Calculated results with some random noise added

The Mn interstitial [+1] in wurtzite AlN was studied in approximate r2SCAN (remark: The lowest form's or the saddle's largest moves, in the smaller cell and then in HSE06, add up to over 0.8 Å, so HSE06's value is less sure; At the highest saddle the closed shell isn't the lowest electronic state; If the spin changes on the way, to 4 unpaired electrons, the barrier in r2SCAN could be as low as 0.92 eV; If the spin changes on the way, to 4 unpaired electrons, the barrier in HSE06 could be as low as 0.72 eV; If the spin changes on the way, to 2 unpaired electrons, the barrier in r2SCAN in the smaller cell could be as low as 1.69 eV), where its long-range migration barrier (within the (0 0 1) plane) equals 2.97 eV.
Within approximate HSE06, a nearest-neighbor pair of a missing O atom and an Y atom occupying a Hf site in polar orthorhombic HfO2 is found to have an energy of the -1/-3 transition below the conduction band bottom of 0.39 eV.
Within approximate HSE06, Ge on Ga's site next to a vacancy of N in wurtzite GaN in P63mc is found to have a pair binding energy at total charge 0 of 1.15 eV.
Si substituting for Zr paired with Si substituting for Zr at nearest-neighbour distance in monoclinic ZrO2 was studied in approximate HSE06 (remark: some electrons of Si_Zr–Si_Zr(-2) may be the host's own), where its binding energy (positive if they attract) (Si_Zr(-1) + Si_Zr(-1) → Si_Zr–Si_Zr(-2)) equals 1.36 eV.